ML-GGA-PBEsol predicts that a (20-1) slab of monoclinic ZnHf6N3 (P2_1/m) has a surface energy of 1.83 J/m².
ML-r²SCAN+rVV10 predicts that single-layer WSi2N4/Os(0001) has an unrelaxed work of separation W_sep of 0.45 J/m².
ML-r²SCAN predicts that trigonal Co2AlSn2 (P-3m1) has an estimated band gap E_g of 0.00 eV.
ML-r²SCAN predicts that orthorhombic LaCu2InO5 (Pna2_1) has an effective mass of electrons of 3.3 m_0.
ML-r²SCAN+rVV10 predicts that trigonal CoGaS3 (P-3m1) has a bulk modulus K of 49.3 GPa.
ML-r²SCAN+rVV10 predicts that amorphous As–Sb–Se (2 at.% As, 36 at.% Sb and 62 at.% Se) (remark: a learned potential made the glass) has a density (d) of 5.16 g cm⁻³.
ML-r²SCAN+U, with HSE06's ε∞ gives trigonal barium manganese carbonate (P-31c) a total (electronic + ionic) dielectric constant of 10.9.
an ML model of the study of a defect (r²SCAN, against HSE06's band edges) predicts that a H interstitial in tetragonal Ag2BeSiS4 (I-4) (remark: further charges may be stable) has a mid-gap defect formation energy in the most favourable chemical-potential limit of 1.98 eV.
ML-r²SCAN with HSE06 band edges predicts that interstitial O in rhombohedral ScAl3O6 (R-3) (remark: further charges may be stable) has an ε(+/0) − E_v of 1.16 eV.
ML-r²SCAN+rVV10 gives amorphous Fe45Al24Nb21Ta10 oxide (remark: a learned potential made the glass) a Young's modulus of 100 GPa.
ML-GGA-PBEsol gives orthorhombic Hf2IrNi4Si4 (Pmm2) a formation energy of -0.83 eV/atom.
ML-r²SCAN predicts that the (001) surface of Ba2CaSe3 (Fddd) (from the bulk band edges) has a VBM depth below vacuum of 4.50 eV.
an ML model of a learned potential predicts that amorphous AlSiScOx (Al:Si:Sc = 67:19:14) has a mass per unit volume of 2.90 g cm⁻³.
ML-r²SCAN+rVV10 predicts that triclinic Pb2AsAt (P-1) has a bulk modulus K of 24.2 GPa.
ML-r²SCAN gives SiO2/HfO2 (amorphous, oxide dipole layer with Ac/Al = 50/50) (remark: a learned potential made the glass; this method failed a lab check; the HfO2 is largely crystalline) a threshold voltage shift of -0.337 V.
ML-r²SCAN+rVV10 with HSE06 band edges gives Cmcm TiSi2(010) on P43212 Cu2S(101) (remark: this method failed a lab check) an n-SBH of 0.57 eV.